Machine-learning estimates, not calculations

When Au on Si's site next to In on C's site in β-SiC is calculated with ML-HSE06, the binding energy (positive if they attract) (Fermi level at the conduction band's bottom) is 0.77 eV.